Crystal & Space group & Theory & Effective mass of holes [m₀] \\
\hline
LaPd₃F₁₅ & R-3c, rhombohedral & ML-r2SCAN & 11.7 \\
C11H11FMo2OS & P-1 & ML-r²SCAN+rVV10 & 15.0 \\
ordered KBa₀.₅Ca₁.₅Br₅ & P2/c, monoclinic & ML-r2SCAN & 4.9 \\
CaMnTl₃Ga₃Cl₁₉ & C2/m, monoclinic & ML-r²SCAN+rVV10 & 5.6 \\
VH₃₂C₂₆BrO₇ & P2₁/c, monoclinic & ML-r²SCAN+rVV10 & 15.4 \\
AgInCl₄ & P-42c, tetragonal & ML-r²SCAN+rVV10 & 4.4 \\
RbPaP2S6 & Pm-3m & ML-r²SCAN+rVV10 & 1.20 \\
K₂Ba₂PuMnS₆ & P2₁/c, monoclinic & ML-r²SCAN+rVV10 & 4.8 \\